BaSi7N10 (Pc), Zr on N's site by ML-r2SCAN with HSE06 band edges (remark: further charges may be stable) → transition level ε(0/+) measured from the VBM 2.95 eV
Zn7HfTaO4N5 (Cc), O-site vacancy (VO) by ML-r2SCAN with HSE06 band edges (remark: further charges may be stable) → transition level ε(0/+) measured from the VBM 1.64 eV